Machine-learning estimates, not calculations

crystal	method	remark	work of separation per unit area [J/m2]
film of LuIr₂(100) (Fd3̄m) on YbHg(110) (Pm3̄m)	ML-estimated r2SCAN+rVV10	-	2.99
F-43m GaAs(100) on P-43m Cu3VSe4(100)	ML-estimated r2SCAN+rVV10	-	0.94
I4/mmm Pa(110) on R-3m Ba3V2O8(0001)	ML-estimated r2SCAN+rVV10	this method failed a lab check: work of separation	1.65
film of PdGe(101) (Pnma) on InGaAs₂(112) (P4̄m2) [zincblende (110)]	ML-estimated r2SCAN+rVV10	this method failed a lab check: work of separation	1.17